# Values estimated by a neural network for real and hypothetical materials (not first-principles results)

Zr$_4$CoZn$_3$ (P4/mmm) was studied in ML-DFT-r2SCAN, where its Debye temperature equals 330 K.
Within ML-DFT-r2SCAN, Pb (Im-3m) is found to have an interband ε2 (2 eV) of 21.1.
Within ML-r2SCAN+rVV10 with HSE06 band edges, substitutional Cr on the Mg site ($\mathrm{Cr_{Mg}}$) in BaMg$_2$As$_2$ (P$\bar{3}$m1) (at the chemical potential limit most favorable to the defect) (remark: further charges may be stable) is found to have a formation energy with Fermi level at valence band top (charge +2) of 0.14 eV.
Within ML-r2SCAN shifted to the HSE06 gap, LiPtRhS4 (Imma) is found to have a predicted onset above band gap of 0.218 eV.
Within ML-HSE06 + SOC, the interface of In$_{0.9375}$Al$_{0.0625}$As$_{0.875}$Sb$_{0.125}$ with In$_{0.75}$Al$_{0.25}$As$_{0.875}$Sb$_{0.125}$ on InAs(001) is found to have a predicted first layer's gap of 0.235 eV.
Within ML-DFT-r2SCAN, MoP3PdGe (P6/mmm) is found to have a universal anisotropy index of 0.86.
Within ML-DFT-HSE06, Pb$_3$U$_2$O$_{10}$ (C2/m) is found to have a predicted least direct gap of 2.78 eV.
Within ML-HSE06 + SOC, the interface of Si$_{0.53125}$Ge$_{0.46875}$ with MgS on GaAs(001) is found to have a predicted first layer's gap of 0.94 eV.